Machine-learning estimates, not calculations

a fcc Al(100)/tetragonal AgTaF6(001) stack was studied in ML-r²SCAN+rVV10 (remark: this method failed a lab check: work of separation), where its work of separation equals 0.85 J/m2. a hexagonal Ru(0001)/tetragonal Sr4P2O(101) stack was studied in ML-r²SCAN+rVV10 (remark: this method failed a lab check: work of separation), where its work of separation equals 2.05 J/m2. Within ML-r²SCAN+rVV10, Pm-3m ZrIr3(110) on Pbam Bi2Al4O9(100) (remark: this method failed a lab check: work of separation) is found to have a work of separation of 2.07 J/m2. a rock-salt LuN(100)/cubic NaBr(100) stack was studied in ML-r²SCAN+rVV10, where its work of separation equals 0.37 J/m2. an orthorhombic TiSi(001)/tetragonal CdZnTe2(100) [zincblende (110)] stack was studied in ML-r²SCAN+rVV10 (remark: this method failed a lab check: work of separation), where its work of separation equals 1.31 J/m2. Within ML-r²SCAN+rVV10, an orthorhombic CuTe(001)/orthorhombic InGaN2(010) [wurtzite (10-10)] stack (remark: this method failed a lab check: work of separation) is found to have a work of separation of 0.57 J/m2. a rhombohedral BaTiF6(10-10)/MoSi2-type OsAl2(001) stack was studied in ML-r²SCAN+rVV10, where its work of separation equals 0.94 J/m2. Within ML-r²SCAN+rVV10, a tetragonal W2B(001)/hexagonal PtSb(10-10) stack is found to have a work of separation of 3.36 J/m2. a bcc Na(110)/NaTl-type LiGa(110) stack was studied in ML-r²SCAN+rVV10, where its work of separation equals 0.83 J/m2. Within ML-r²SCAN+rVV10, P6/mmm ThNi2(0001) on Im-3m Nb(110) is found to have a work of separation of 4.55 J/m2. a γ-AgI(110)/cubic ZnSe2(110) stack was studied in ML-r²SCAN+rVV10, where its work of separation equals 0.6 J/m2. a rhombohedral IrF3(10-14)/rhombohedral AlF3(10-14) stack was studied in ML-r²SCAN+rVV10, where its work of separation equals 2.88 J/m2. a bcc V(111)/tetragonal Ba2HfS4(001) stack was studied in ML-r²SCAN+rVV10 (remark: this method failed a lab check: work of separation), where its work of separation equals 1.73 J/m2. Within ML-r²SCAN+rVV10, a trigonal HfTe2(0001)/1T-PtTe2(0001) stack is found to have a work of separation of 0.39 J/m2. Within ML-r²SCAN+rVV10, a cubic ZrRu(100)/rhombohedral LaAlO3(01-12) stack (remark: this method failed a lab check: work of separation) is found to have a work of separation of 1.64 J/m2. a tetragonal HfH2(101)/tetragonal YSi2(001) stack was studied in ML-r²SCAN+rVV10, where its work of separation equals 2.28 J/m2. Within ML-r²SCAN+rVV10, P42/mnm GeO2(100) on R3m InSe(0001) is found to have a work of separation of 0.21 J/m2. a monoclinic Ga2O3(100)/cubic SrTe(100) stack was studied in ML-r²SCAN+rVV10, where its work of separation equals 0.47 J/m2. Within ML-r²SCAN+rVV10, a bcc Nb(100)/orthorhombic CaCl2(100) stack (remark: this method failed a lab check: work of separation) is found to have a work of separation of 0.65 J/m2. Within ML-r²SCAN+rVV10, a cubic NiAl(110)/cubic LaPt2(110) stack is found to have a work of separation of 3.02 J/m2. a CsCl-type HoHg(110)/MAX-phase Ti2GaN(0001) stack was studied in ML-r²SCAN+rVV10, where its work of separation equals 3.14 J/m2. Within ML-r²SCAN+rVV10, a monoclinic TaTe2(20-1)/hexagonal Ta2GaC(0001) stack is found to have a work of separation of 1.76 J/m2. a WC-type ZrTe(10-11)/orthorhombic Pd7Se4(010) stack was studied in ML-r²SCAN+rVV10, where its work of separation equals 2.76 J/m2. Within ML-r²SCAN+rVV10, a MoSi2-type TaNi2(001)/tetragonal TiAlN2(001) [rock salt (100)] stack is found to have a work of separation of 3.33 J/m2.